Estimates for ideal, clean interfaces

Formula	Functional	Remark	Result
Li2CeP2(0001) on top of ZnTiO3(10-14)	estimated r2SCAN+rVV10	-	separation work 0.76 J m-2
Cu3Ge(001) on top of TiRu(110)	estimated r2SCAN+rVV10	-	separation work 3.55 J m-2
TaSi2(0001) on top of Tm(0001)	estimated r2SCAN+rVV10	-	separation work 3.55 J m-2
SnO2(100) on top of hexagonal Si3N4(11-20)	estimated r2SCAN+rVV10	-	separation work 2.15 J m-2
HfTe5(010) on top of Ag2BaSnS4(010)	estimated r2SCAN+rVV10	this method failed a lab check: work of separation	separation work 0.23 J m-2
TaTe4(100) on top of TaSe3(10-2)	estimated r2SCAN+rVV10	-	separation work 0.28 J m-2
I4/mcm CuAl2(101) on Im-3m Mo(111)	estimated r2SCAN+rVV10	-	separation work 4.1 J m-2
Ag2SO4(001) on top of K2S(111)	estimated r2SCAN+rVV10	-	separation work 0.46 J m-2
NbAs(001) on top of Rb2PtCl6(111)	estimated r2SCAN+rVV10	this method failed a lab check: work of separation	separation work 1.61 J m-2
Pnma Ir3Si4(100) on Pnma GeSe(100)	estimated r2SCAN+rVV10	this method failed a lab check: work of separation	separation work 1.12 J m-2
Ti5Al2C3(0001) on top of Ba2HfS4(001)	estimated r2SCAN+rVV10	this method failed a lab check: work of separation	separation work 1.65 J m-2
Ni2In3(0001) on top of Ba2MgWO6(111)	estimated r2SCAN+rVV10	this method failed a lab check: work of separation	separation work 0.97 J m-2
V8N(100) on top of tetragonal GeO2(100)	estimated r2SCAN+rVV10	this method failed a lab check: work of separation	separation work 5.12 J m-2
V2O5(001) on top of Rb2SnCl6(111)	estimated r2SCAN+rVV10	-	separation work 0.21 J m-2
Nb(110) on Al-ended Ta2AlC(0001) (211 MAX structure)	estimated r2SCAN+rVV10	this method has passed no lab check, and failed one on pairs that react	ideal work of separation (W_sep) 4.1 J m-2
Fm-3m ZrN(100) on Pm-3m BaZrO3(100)	estimated r2SCAN+rVV10	this method failed a lab check: work of separation	separation work 1.44 J m-2
P6/mmm AlB2(0001) on P42/mmc PtS(112)	estimated r2SCAN+rVV10	this method failed a lab check: work of separation	separation work 2.57 J m-2
Ta2GaC(0001) on top of ZnRh2O4(111)	estimated r2SCAN+rVV10	this method failed a lab check: work of separation	separation work 3.86 J m-2
BaMgF4(010) on top of InGaP2(112) [zincblende (110)]	estimated r2SCAN+rVV10	-	separation work 0.62 J m-2
P-421m AgYTe2(101) on P-3m1 SrMg2Bi2(0001)	estimated r2SCAN+rVV10	-	separation work 0.57 J m-2
CuAl(001) on top of SrMg2Bi2(0001)	estimated r2SCAN+rVV10	this method failed a lab check: work of separation	separation work 1.47 J m-2
Fe2B(101) on top of MoP2(010)	estimated r2SCAN+rVV10	-	separation work 3.1 J m-2
LuRh2(110) on top of CuBSe2(101)	estimated r2SCAN+rVV10	this method failed a lab check: work of separation	separation work 2.37 J m-2
Cu3Ge(100) on top of Cu3Al(100)	estimated r2SCAN+rVV10	-	separation work 3.08 J m-2